Crystal; Symmetry; System; Functional; Result
triclinic PtGaNbO6; P-1; -; ML-r2SCAN meta-GGA; electron effective mass 1.0 m_e
tetragonal Sn3Te; P4/mmm; (001) surface; ML-r2SCAN+rVV10; specific surface energy 0.5 J/m²